Calculated results with some random noise added

## HfO2 in Pca21, F on O's site next to Zr on Hf's site
approximate HSE results
trap level E_t − E_v (+/0): 5.4 eV

## diamond-cubic Ge in Fd-3m, vacancy of Ge next to a vacancy of Ge
approximate HSE results
remark: v_Ge–v_Ge(0) may not be converged
pair binding energy (Fermi level at the valence band maximum, > 0 is attractive): 1.63 eV

## InGaZnO4 in P2/m, Ga on Zn's site next to Ga on Zn's site, an ordered alloy
approximate HSE results
pair binding energy ((Ga_Zn–Ga_Zn)^{••} formed from Ga_Zn^{•} + Ga_Zn^{•}, > 0 is attractive): -0.21 eV

## 4H-silicon carbide, Be_Si–Ge_Si
approximate HSE results
pair binding energy ((Be_Si–Ge_Si)′′ formed from Be_Si′′ + Ge_Si^{×}, > 0 is attractive): 0.45 eV

## alpha-aluminum oxide in R-3c, Ge_Al–V_Al
approximate HSE results
remark: Ge_Al–v_Al can rearrange into a lower defect; v_Al can rearrange into a lower defect
pair binding energy ((Ge_Al–V_Al)′ formed from Ge_Al^{•} + V_Al′′, > 0 is attractive): 1.45 eV

## wurtzite gallium(III) nitride, Fe_Ga–Sn_Ga
approximate HSE results
pair binding energy (neutral pair from neutral constituents, > 0 is attractive): 0.67 eV

## wurtzite aluminum nitride, Sc_Al–N_i
approximate HSE results
trap level E_t − E_v (0/-): 2.95 eV

## alpha-quartz GeO2 in P3121, vacancy of Ge next to interstitial H
approximate HSE results
remark: v_Ge–H_i(-3) may not be converged; v_Ge–H_i can rearrange into a lower defect
trap depth E_c − E_t (-/3-): 0.67 eV

## WC-type tantalum mononitride, diffusion of tantalum-site magnesium via tantalum vacancies
approximate r²SCAN results
migration barrier within the (0 0 1) plane: 3.34 eV

## MgO (magnesia) in Fm-3m, F_O–N_O
approximate HSE results
trap depth E_c − E_t (+/0): 4.36 eV

## 2H-WSe2 in P63/mmc, Cl on Se's site next to Re on W's site
approximate HSE results
remark: the donor level of Re_W is probably too deep
pair binding energy ((Cl_Se–Re_W)^{×} formed from Cl_Se^{×} + Re_W^{×}, > 0 is attractive): 0.85 eV

## β-gallium(III) oxide, interstitial manganese diffusion, charge state +3, unpaired electrons: 4
approximate r²SCAN results
barrier to migration in the [0 1 0] direction: 0.79 eV

## zinc-blende ZnSe, diffusion of selenium-site sulfur via selenium vacancies, charge state 0
approximate r²SCAN results
migration barrier for 3D percolation: 2.46 eV

## monoclinic ZrO2 in P21/c, N on O's site next to Sr on Zr's site
approximate HSE results
trap level E_t − E_v (3+/2+): 0.85 eV

## zinc-blende GaAs in F-43m, Ga on As's site next to S on As's site
approximate HSE results
pair binding energy ((Ga_As–S_As)^{×} formed from Ga_As′ + S_As^{•}, > 0 is attractive): 0.38 eV

## rhombohedral LAO, interstitial silver diffusion, charge state +1
approximate HSE results
migration barrier for 3D percolation: 1.09 eV